Rough figures, taken from calculations and perturbed at random.

With the approximate DFT-HSE06 functional, the donor ionization energy (+/0) for Si on Hf's site next to Ti on Hf's site in HfO2 (Pca21) works out to 5.28 eV.
In the case of the GaAs/Ge(001) heterojunction with Zn replacing an interfacial Ge atom (1.55×10¹⁴ cm⁻²), the E(impurity at interface) − E(impurity in bulk Ge) from approximate DFT-HSE06 is about -0.7 eV.
Going by approximate r2SCAN+rVV10, the work of separation for Bi(01$\bar{1}$2) [R$\bar{3}$m]/ZrO$_2$(11$\bar{1}$) [P2$_1$/c] (remark: this method failed a lab check: work of separation) should be about 0.3 J/m^2.
The approximate DFT-HSE06 number for the (2+/+) double donor level below the conduction band of interstitial Ga in wurtzite GaN (P63mc) is 1.67 eV.
The approximate DFT-HSE06 prediction for the E$_{bind}$ (energy released on pairing) for neutral pair from neutral constituents of an oxygen divacancy (V$_{\mathrm{O}}$–V$_{\mathrm{O}}$) in α-SnO is 0.3 eV.
Entry for the Td-MoTe$_2$/monolayer ZrSe$_2$ junction (remark: this method failed a lab check: a barrier's change between two contacts, against spectra): approximate r2SCAN+rVV10 with HSE06 band edges barrier height Φ$_{Bp}$ = 0.99 eV.
Turning to a HfSe$_3$(001) [P2$_1$/m]/SrNb$_2$O$_6$(010) [P2$_1$/c] heterostructure, the approximate r2SCAN+rVV10 with HSE06 band edges valence band offset E$_v$(HfSe$_3$) − E$_v$(SrNb$_2$O$_6$) amounts to about 1.9 eV.
The approximate DFT-r2SCAN number for the grain boundary segregation free energy of a solid solution of calcium in nickel at a temperature of 550 K is about -1.68 eV.
